Estimates, from a fitted model

# ML-estimated highest phonon frequency [THz]
Rb2NbI6, 5.82
CGe2S, 26.4
FeNdO4, 21.4
ErCuO2, 20.4
tellurium tetrabromide, 6.79
C6Ni, 48.2
LiPSr, 11.6
Cs4P2Zn, 11.7